Crystal; Space group; Functional; CBM effective mass [m_e]
Cd2CoCu3S2N2O10; C2/m, monoclinic; ML-r²SCAN+rVV10; 6
SrZnTeI5; P3m1, trigonal; ML-r²SCAN+rVV10; 0.9
PaTl7Pb2Br10Cl5; C2/m, monoclinic; ML-r²SCAN+rVV10; 3
Rb2CeCu2Se4; C2/m, monoclinic; ML-r²SCAN+rVV10; 26
K2SnCl4; P21212, orthorhombic; ML-r²SCAN+rVV10; 1.0
Ca2Au2HfS5; C2/m; ML-DFT-r2SCAN; 0.5
K2Ti4O9; C2/m, monoclinic; ML-DFT-r2SCAN; 4
Fr3MnH8; P63mc, hexagonal; ML-DFT-r2SCAN; 3